Crystal  Space group  Case  Theory  Heat of solution from its element [eV]
Nb  -  yttrium dissolved at low concentration  ML-r2SCAN  1.49
Hf  P6/mmm  dilute Cu solute  ML-r2SCAN  0.66
Pd  -  copper dissolved at low concentration  ML-r2SCAN  -0.19
Sc  Fm-3m  dilute Mn solute  ML-r2SCAN  0.22